Estimates, from a fitted model

compound | ML-estimated band gap [electron volts]
PtSb1.96Sn0.04 is 0.19
PrTlO2 is 2.59
Er0.9Sc0.1Br3 is 4.61
La2ZnS4 is 2.74
Na2In2SiSe6 is 2.64
Ge0.9Pd0.1Se is 1.02
LiHgP is 0.63
Rb0.9Tl0.1O2 is 1.99